ordered IrTe₀.₅S₁.₅ [Pnma]; ML-hybrid DFT (HSE06); predicted band-gap energy 1.0 eV
Tl₁₀Hg₃Br₁₆ [I4/m], V_{Hg}×, Hg-rich conditions; ML-r²SCAN+rVV10; formation energy E_f 2.2 eV
Ir [Fm3̄m], dilute Ru impurity; ML-DFT (r2SCAN); heat of solution ΔH_sol from the pure element -0.2 eV
ZrCoN [P4/nmm]; ML-DFT (r2SCAN); bulk resistivity at room temperature 28 μΩ cm
BaF₂ (110) [Fm3̄m]/In₂Ge₂O₇ (110) [C2/m] junction; ML-r²SCAN+rVV10 with HSE06 band edges; hole barrier from BaF₂ into In₂Ge₂O₇ -1.6 eV
Hf₂MgFe₃Co₄Pd [Cmmm]; ML-DFT (r2SCAN); formation energy from the elements -0.2 eV per atom
C₆H₈O₆ [R3̄c]; ML-DFT (r2SCAN); direction-averaged phonon thermal conductivity of the isotopically pure crystal at room temperature from the Boltzmann transport equation with r2SCAN 1.9 W/(m K)
K₃Bi₃SnSe₈ [R3̄]; ML-r²SCAN+rVV10; conduction-band effective mass 0.4 m0
CaPdRuB2 [I-4m2]; ML-DFT (r2SCAN); modulus of rigidity (G) 65 GPa
P (010) [Cmce]/Al₂O₃ (011̄2) [R3̄c] junction; ML-r²SCAN+rVV10 with HSE06 band edges; hole barrier from P into Al₂O₃ 3.5 eV
KY(CO₃)₂ [C2/c]; ML-DFT (r2SCAN); hole mass 4 m0
Nb₃VSeS₃O₂₂ [P1̄]; ML-r²SCAN+rVV10; hole mass 14 m0
V₆O₁₁Br [P1]; ML-r²SCAN+U; predicted band-gap energy 0.2 eV
Y₂Ti₂O₇ (100) [Fd3̄m]/AlAsO₄ (011̄2) [P3₁21] junction; ML-r²SCAN+rVV10 with HSE06 band edges; hole barrier from Y₂Ti₂O₇ into AlAsO₄ 1.2 eV
Fe₃ScO₆(213̄1) surface [R3̄], from the bulk band edges; ML-DFT (r2SCAN); ionization potential (IP) 6.3 eV
ZrTa2Co9 [R-3m]; ML-DFT (r2SCAN); B0 199 GPa
ML GaTe supported on Hf (101̄0); ML-r²SCAN+rVV10 with HSE06 band edges (remark: this method failed a lab check); ΦBn 1.2 eV
amorphous La₃₁As₂₉Se₄₀ (at.%); ML-r²SCAN+rVV10 (remark: a learned potential made the glass); Young's modulus of elasticity 42 GPa
ZnBe3Te4 [P3m1]; ML-r²SCAN+rVV10; B0 58 GPa
Ga₂Ir₂O₇ [C222₁], V_{O}×, O-rich conditions; ML-DFT (r2SCAN); formation energy E_f 3.1 eV
NTi₃Sn₂ [Cmmm]; ML-DFT (r2SCAN); predicted band-gap energy 0.0 eV
Mg₁₃Cd₄Te₈S₉ [P2₁]; ML-G0W0 with spin-orbit coupling; predicted band-gap energy 3.4 eV
ScPd5Te [P4/mmm], (100) surface; ML-DFT (r2SCAN); energy of hydrogen adsorption with the regularized-restored SCAN (r²SCAN) functional -0.6 eV
Ga₂Sn [Pnma]; ML-vdW-DF3-opt2; formation energy from the elements 0.1 eV per atom